Surrogate-model predictions

[ML-estimated HSE06] theta-Al2O3, interstitial Be atom as a nearest neighbour of interstitial F: binding energy (positive if they attract) (Be_i(0) + F_i(-1) → Be_i–F_i(-1)) = 0.47 eV
[surrogate HSE06] InGaZnO4 (P2/m), Be substituting for Ga next to a Si atom occupying a Ga site, an ordered alloy: charge-conserving binding energy for Be_Ga(-1) + Si_Ga(+1) → Be_Ga–Si_Ga(0) = 0.48 eV
[ML-predicted HSE06] monoclinic HfO2 (P21/c), Nb on Hf's site next to W on Hf's site: binding energy (positive if they attract) (between neutral defects) = 0.05 eV
[estimated HSE06] bulk 2H-MoS2, F on S's site next to Nb on Mo's site: binding energy associated with F_S(+1) + Nb_Mo(-1) → F_S–Nb_Mo(0) = 0.79 eV
[ML-estimated HSE06] rutile TiO2, 1NN complex of the Ti monovacancy with the Ti monovacancy: neutral complex dissociation energy = 0.62 eV
[ML-estimated HSE06] rutile GeO2 (P42/mnm), nearest-neighbour pair of interstitial H and a single Li interstitial: pair binding energy (H_i(+1) + Li_i(+1) → H_i–Li_i(+2)) = -0.21 eV
[ML-HSE06] wurtzite AlN, Mn_Al substitution paired with a Sn atom occupying an Al site: binding energy for all-neutral constituents = 3.01 eV
[ML-HSE06] alpha-quartz SiO2 (P3221), 1NN complex of N occupying one O site with one Y atom in place of a host Si atom: neutral complex dissociation energy = 1.69 eV
[ML-predicted HSE06] bulk hexagonal BN, V_N-Ni_i complex: binding energy with the Fermi level at the conduction band's bottom = 2.54 eV
[ML-HSE06] beta-Ga2O3 (C2/m), substitutional calcium on the gallium sublattice next to tellurium replacing an oxygen atom: fixed-charge binding energy for Ca_Ga(-1) + Te_O(+4) → Ca_Ga–Te_O(+3) = 2.21 eV
[ML-predicted HSE06] zinc-blende GaSb (F-43m), Li interstitial next to the Li interstitial: association energy for Li_i(+1) + Li_i(+1) + 2 e⁻ → Li_i–Li_i(0) = 0.01 eV
[ML-estimated HSE06] 4H-SiC (P63mc), As on Si's site next to S on C's site: binding energy (positive if they attract) (between neutral defects) = 1.05 eV
[estimated HSE06] zinc-blende CdTe, H at an interstitial site directly beside a single I atom replacing Te: binding energy (positive if they attract) (between neutral defects) = 1.03 eV
[estimated HSE06] beta-Si3N4, substitutional Al on the Si sublattice next to Ga replacing a N atom: pair binding energy at total charge +2 = 2.11 eV
[ML-estimated HSE06] zinc-blende GaAs, Si_As substitutional defect as a nearest neighbour of an interstitial O atom: binding energy (Fermi level at the conduction band's bottom) = 0.37 eV
[ML-predicted HSE06] diamond, O_C-C_i pair: binding energy of the pair in charge state +1 = 4.61 eV